We used a machine-learned model to estimate what the named method would give for every value below; these are not calculations or measurements. Some random noise has been added.

The ML-predicted hybrid DFT (HSE06) number for the binding energy (neutral defects, isolated defects minus complex) of a vacancy of Si next to interstitial Zn in α-quartz SiO2 (P3221) is 7.9 eV.
For the Al_Si substitutional defect at the interface between alumina and Si3Ge(001) (remark: an idealized interface; a learned potential made the glass), ML-predicted DFT (r2SCAN) gives the interface segregation energy (lowest-energy interface site minus semiconductor bulk site) as about -1.36 eV.
Note that the ML-predicted hybrid DFT (HSE06) pairing energy for neutral defects (> 0 is attractive) for Ga on Si's site next to interstitial Co in zinc-blende SiGe (F-43m, an ordered alloy) is 1.08 eV.
According to ML-predicted DFT (r2SCAN), the interface segregation energy (referenced to the dopant inside the semiconductor, negative if the best interface site attracts it) for Bi on a host lattice site at the interface between TiIr3 (relaxed from COD 1523588) and silicon(001) (remark: an idealized interface) equals about -0.7 eV.
When Ga on the Si sublattice placed at the Rh2Ge-on-SiGe(001) interface (remark: an idealized interface) is treated with ML-predicted DFT (r2SCAN), the bulk-to-interface transfer energy (dopant energy at the best interface site minus that in the semiconductor) is -0.5 eV.
